Predictions of a model fitted to DFT:

formula	theory	free energy of segregation to grain boundaries [eV]
Al alloyed with Ba (T = 750 K)	ML-r²SCAN	-2.21
Te in Ni at 650 K	ML-r²SCAN	-0.93
Cu alloyed with Ga (T = 650 K)	ML-r²SCAN	-0.23
Ni alloyed with Br (T = 600 K)	ML-r²SCAN	-1.27